Surrogate-model predictions

compound, functional, remark, work of separation [J/m2]
I41md TaAs(001) on I4/mcm Co2B(110), ML-predicted r²SCAN+rVV10, -, 4.73
TiAlN₂(110) (P4/mmm) [rock salt (100)]/GaTe(201̄) (C2/m), ML-predicted r²SCAN+rVV10, this method failed a lab check: work of separation, 0.41
YMg(111) (Pm3̄m)/CoGe₂(110) (Cmce), ML-predicted r²SCAN+rVV10, -, 2.86
Fm-3m PtIn2(111) on Cmcm HfTe5(010), ML-predicted r²SCAN+rVV10, -, 0.52
HgIn(011̄2) (R3̄m)/LaCu₂(101̄0) (P6/mmm), ML-predicted r²SCAN+rVV10, -, 2.05
Ta(110) bonded to Mg-ended KMgF₃(001) (cubic perovskite structure), ML-predicted r²SCAN+rVV10, this method failed a lab check: a work of adhesion's change between two substrates, 0.61
NiB(010) (Cmcm)/BaMoO₃(111) (Pm3̄m), ML-predicted r²SCAN+rVV10, -, 2.81
Al(111) bonded to TiAl-ended Ti₃AlN(111) (antiperovskite structure), ML-predicted r²SCAN+rVV10, "this method has passed no lab check, and failed one on pairs that react", 3.16
K₂PtS₂(001) (Immm)/KI(110) (Fm3̄m), ML-predicted r²SCAN+rVV10, -, 0.4
Ti(0001) bonded to V-ended V₃Si(111) (A15 structure), ML-predicted r²SCAN+rVV10, "this method has passed no lab check, and failed one on pairs that react", 4.44
Pm-3m HfRu(110) on Pbam Ru5Si3(110), ML-predicted r²SCAN+rVV10, -, 4.48
Hf₂Ge(112) (I4/mcm)/BeO(0001)A (P6₃mc), ML-predicted r²SCAN+rVV10, this method failed a lab check: work of separation, 2.38